formula & space group & system & method & remark & result \\
\hline
non-crystalline Ta$_{0.69}$Sc$_{0.21}$Al$_{0.1}$O$_{2.19}$ & - & - & ML-r2SCAN+rVV10 & a learned potential made the glass & E 102 GPa \\
tetragonal Tb$_2$O$_2$Te(101)/cubic ZnSe$_2$(110) heterojunction, fit 2 & - & - & ML-r2SCAN+rVV10 with HSE06 band edges & 4f levels left out & hole barrier from Tb$_2$O$_2$Te into ZnSe$_2$ 0.64 eV \\
Hf$_3$B & P4$_2$/n & - & ML-r2SCAN & - & intraband plasma frequency 1.77 eV \\
monoclinic ZrO$_2$(11-1)/wurtz-stannite Cu$_2$CdSiS$_4$(010) interface & - & - & ML-r2SCAN+rVV10 & this method failed a lab check & ideal work of separation (W$_{sep}$) 0.63 J/m2 \\
crystalline HfNbC$_2$/HfO$_2$ interface & - & - & ML-r2SCAN & a learned potential made the glass & unrelaxed work of separation 1.90 J/m2 \\
Br in Pd at 700 K & - & - & ML-r2SCAN & - & segregation free energy at grain boundaries (ΔF$_{seg}$) -0.74 eV \\
IrTlCs$_2$Cl$_6$ (311) & Fm-3m & - & ML-r2SCAN+rVV10 & - & surface formation energy 0.31 J/m2 \\
Pa-3 CuS2(110) on P42/mnm MgF2(110) & - & - & ML-r2SCAN+rVV10 with HSE06 band edges & this method failed a lab check & barrier height Φ$_{Bn}$ 3.78 eV \\
Ir2PtGe4 & C2/m & - & ML-r2SCAN & - & rigidity modulus 66 GPa \\
NbAu$_3$Se$_4$ & P-43m & selenium interstitial & ML-r2SCAN+rVV10 with HSE06 band edges & further charges may be stable & (0/−) defect level above the top of the valence band 1.10 eV \\
Cd$_2$Mg$_4$Sb$_2$S & P-62m & - & ML-r2SCAN & - & intraband plasma frequency 2.15 eV \\
VNi$_2$ contact to Ga$_2$AsSb(001) & - & - & ML-r2SCAN & - & interface energy E$_{int}$ 0.82 J/m2 \\